Approximate values from a learned model for possibly hypothetical materials:

triclinic LaZr$_{2}$NbO$_{8}$ (space group P-1), (1-10) surface plane | ML-r²SCAN | ionization energy 6.79 eV
monoclinic Na$_{2}$Sn$_{6}$O$_{13}$ (space group C2/m), (100) surface plane | ML-r²SCAN | ionization energy 6.30 eV
tetragonal K$_{2}$CaTa$_{2}$O$_{7}$ (space group I4/mmm), (001) surface plane | ML-r²SCAN | ionization energy 4.27 eV
orthorhombic MnSO$_{4}$ (space group Cmcm), (010) surface plane | ML-r²SCAN | ionization energy 7.13 eV
monoclinic Ga$_{2}$SiO$_{5}$ (space group C2/c), (001) surface plane | ML-r²SCAN | ionization energy 7.74 eV
monoclinic TaBr$_{4}$ (space group C2/m), (31-2) surface plane | ML-r²SCAN+rVV10 | ionization energy 6.03 eV
Li7N2Cl (space group R-3m), (0001) surface | ML-r²SCAN | ionization energy 3.51 eV
ZnSnO3 (space group R-3), (0001) surface | ML-r²SCAN | ionization energy 7.11 eV
trigonal CsRb$_{2}$Nd(PO$_{4}$)$_{2}$ (space group P-3m1), (10-13) surface plane | ML-r²SCAN (remark: 4f levels left out) | ionization energy 5.01 eV
rhombohedral SrMg(IrO$_{3}$)$_{2}$ (space group R-3), (10-14) surface plane | ML-r²SCAN | ionization energy 4.51 eV
monoclinic RbNaGa$_{4}$Te$_{4}$P$_{2}$ (space group P2$_{1}$/m), (001) surface plane | ML-r²SCAN+rVV10 | ionization energy 2.62 eV
orthorhombic LaGe$_{2}$P$_{6}$ (space group Cmc2$_{1}$), (010) surface plane | ML-r²SCAN | ionization energy 4.92 eV
tetragonal NaAl$_{3}$P$_{2}$S$_{2}$ (space group P-4m2), (001) surface plane | ML-r²SCAN | ionization energy 2.95 eV
tetragonal ordered ZnTe$_{0.8}$Se$_{0.2}$ (space group P-42$_{1}$m), (103) surface plane | ML-r²SCAN+rVV10 | ionization energy 5.51 eV
rhombohedral CdIn$_{4}$Sb$_{4}$Se (space group R3m), (11-20) surface plane | ML-r²SCAN | ionization energy 4.88 eV
rhombohedral Bi$_{2}$O$_{3}$ (space group R-3m), (0001) surface plane | ML-r²SCAN+rVV10 | ionization energy 5.76 eV
orthorhombic KTlTe (space group Pnma), (210) surface plane | ML-r²SCAN+rVV10 | ionization energy 4.09 eV
triclinic Mg$_{4}$ReN$_{4}$ (space group P-1), (221) surface plane | ML-r²SCAN | ionization energy 3.41 eV
monoclinic BaCd$_{2}$Te$_{8}$Pt$_{6}$Se$_{4}$ (space group C2/c), (10-1) surface plane | ML-r²SCAN | ionization energy 4.94 eV
Nd2MoTe4O14 (space group P-1), (10-1) surface | ML-r²SCAN (remark: 4f levels left out) | ionization energy 6.45 eV
CsCl-type BaTe, (211) surface plane | ML-r²SCAN | ionization energy 4.10 eV
MgBe2As2 (space group I4/mmm), (103) surface | ML-r²SCAN+rVV10 | ionization energy 4.52 eV
monoclinic K$_{3}$As$_{2}$Te$_{4}$ (space group P2$_{1}$/c), (100) surface plane | ML-r²SCAN | ionization energy 4.24 eV
orthorhombic CsZrReN$_{4}$ (space group Pna2$_{1}$), (100) surface plane | ML-r²SCAN+rVV10 | ionization energy 4.46 eV